These calculated values have been blurred a little, so none is exact

{"compound": "germanium", "system": "first-neighbour pair formed by a single H interstitial and the Sn_Ge substitutional defect", "method": "approximate HSE06", "binding energy with pair and constituents neutral [eV]": 0.03}
{"compound": "zinc-blende GaAs", "system": "copper substituting for gallium beside substitutional boron on the gallium sublattice", "method": "approximate HSE06", "complex binding energy, B_Ga(0) + Cu_Ga(-2) → B_Ga–Cu_Ga(-2) [eV]": 0.3}
{"compound": "HfZrO4", "space_group": "Pc", "system": "complex of an Al_Zr substitution and substitutional Mg on the Hf sublattice, an ordered alloy", "method": "approximate HSE06", "remark": "the host may rearrange around Al_Zr–Mg_Hf(0); Al_Zr–Mg_Hf can rearrange into a lower defect; the host may rearrange around Al_Zr(+1); the host may rearrange around Mg_Hf(+1); a lower state of Mg_Hf(+1) may be missing", "pair binding energy for a Fermi level at the host's own trapped hole's level [eV]": 0.86}
{"compound": "zinc-blende ZnS", "space_group": "F-43m", "system": "Al at a Zn site paired with the S vacancy", "method": "approximate HSE06", "thermodynamic +3/+1 level above the valence band [eV]": 1.19}